Estimates, from a fitted model

compound | ML-estimated band gap [electronvolts]
GdTmO₃: 5.80
La₃LuSe₅.₄S₀.₆ [Pnnm, orthorhombic]: 1.49
Dy₃BMoO₉: 3.42
Ta₂FeS₆: 1.03
Cs₃Co₂Cl₇: 3.65
CsP3O8: 7.58
Nd₀.₁Pr₀.₉BS₃: 2.67
Li₀.₄₇₅Na₀.₀₂₅GePb₁.₇₅S₄: 2.04